Rough figures, taken from calculations and perturbed at random

[approximate HSE06] wurtzite AlN (P63mc), nearest-neighbor pair of O replacing a N atom and substitutional O on the N sublattice: 0/-2 thermodynamic level (from VBM) = 5.31 eV
[approximate HSE06] α-quartz SiO2, nearest-neighbour configuration of Ge substituting for Si and the P-on-Si substitution (remark: the host may rearrange around Ge_Si–P_Si(-1)): ε(+1/-1) − E_V = 5.44 eV
[approximate HSE06] zinc-blende SiC, 1NN complex of B on the Si sublattice with Al on the Si sublattice: binding energy of the complex formed via Al_Si(-1) + B_Si(0) → Al_Si–B_Si(-1) = 0.46 eV
[approximate HSE06] polar orthorhombic HfO2, Mg_Hf-V_O complex (remark: the host may rearrange around Mg_Hf–v_O(+2)): transition level above valence band (+2/0) = 1.01 eV
[approximate HSE06] h-BN (P63/mmc), Al atom occupying a B site paired with Al in place of one B atom: fixed-charge binding energy (q = +1) = 0.71 eV
[approximate r2SCAN] bixbyite In2O3, B_In-V_In pair [-3]: diffusion barrier (in all three dimensions) = 2.02 eV